Calculated results with some random noise added

Crystal & Space group & Case & Method & Remark & Result \\
\hline
zinc-blende InP & F-43m & Zn at a site normally held by In with an empty P lattice site as its nearest neighbour & approximate HSE06 & - & ε(+2/0) referenced to the valence band edge 0.12 eV \\
anatase TiO2 & - & Mg on Ti's site next to Mg on Ti's site & approximate HSE06 & the host may rearrange around Mg_Ti–Mg_Ti(-1) & transition level for -1/-4 relative to the VBM 2.11 eV \\
monoclinic HfO2 & P21/c & nitrogen replacing an oxygen atom beside magnesium in place of one hafnium atom & approximate HSE06 & - & thermodynamic +1/0 level above the valence band 2.06 eV \\
hafnon, HfSiO4 & - & La_Hf substitution next to the oxygen vacancy & approximate HSE06 & - & -1/-2 thermodynamic level (from VBM) 6.37 eV \\
4H-SiC & P63mc & nearest-neighbor pair of Cl in place of one C atom and Be substituting for Si & approximate HSE06 & - & thermodynamic charge transition level (0/-1) from the valence band 3.56 eV \\
wurtzite ZnO & P63mc & Sn on Zn's site next to interstitial H & approximate HSE06 & Sn_Zn–H_i(+3) is lower with its parts further apart & (+3/+1) level measured from the valence band maximum 1.58 eV \\
Hf0.5Zr0.5O2 in hafnia's polar orthorhombic form, with Hf and Zr in alternate (001) planes & - & Sr_Hf-V_O complex & approximate HSE06 & - & transition level above valence band (-1/-2) 4.44 eV \\
α-Al2O3 & - & O_i interstitial beside substitutional Ge on the Al sublattice & approximate HSE06 & - & position of the +2/+1 level above the VBM 0.64 eV \\
m-ZrO2 & - & one F atom in an interstitial position directly beside the Nb-on-Zr substitution & approximate HSE06 & Nb_Zr–F_i can rearrange into a lower defect & transition level above valence band (-1/-2) 4.37 eV \\
alpha-quartz SiO2 & P3221 & O interstitial and Hf on the Si sublattice on neighbouring sites & approximate HSE06 & Hf_Si–O_i(+1) is lower with its parts further apart & +2/+1 charge-state transition energy above the VBM 1.15 eV \\
wurtzite GaN & P63mc & In on Ga's site next to Mn on Ga's site & approximate HSE06 & - & ε(0/-1) above the valence band maximum 1.87 eV \\
β-Ga2O3 & C2/m & Zn on Ga's site next to interstitial Li & approximate HSE06 & - & transition level above valence band (+2/+1) 0.25 eV \\
crystalline InGaZnO4, with Ga and Zn ordered in rows & - & Zn substituting for Ga & approximate HSE06 & - & thermodynamic charge transition level (+1/0) from the valence band 0.21 eV \\
zinc-blende ZnTe & - & Al on Zn's site & approximate HSE06 & at or just beyond a band edge in HSE06 & position of the +1/-1 level above the VBM 2.35 eV \\
c-Si & - & nearest-neighbour configuration of one Sn atom in place of a host Si atom and Pt at a site normally held by Si & approximate HSE06 & - & position of the +2/+1 level above the VBM 0.44 eV \\
bromellite (BeO) & - & substitutional Li on the Be sublattice paired with a H atom at an interstitial site & approximate HSE06 & - & ε(+1/0) − E_V 0.1 eV \\
h-BN & P63/mmc & Mg_B-Si_B pair & approximate HSE06 & the host may rearrange around Mg_B–Si_B(-1) & thermodynamic charge transition level (0/-1) from the valence band 3.68 eV \\
diamond-cubic Ge & Fd-3m & Li interstitial as a nearest neighbour of a vacancy left by a missing Ge atom & approximate HSE06 & the atom fills the vacancy & ε(-1/-2) above the valence band maximum 0.7 eV \\
β-Si3N4 & - & H_i defect with substitutional O on the N site as its nearest neighbour & approximate HSE06 & the host may rearrange around O_N–H_i(0) & ε(0/-2) − E_V 4.84 eV \\
bixbyite In2O3 & Ia-3 & S at an O site & approximate HSE06 & - & E(+2/0) − E_VBM 1.28 eV \\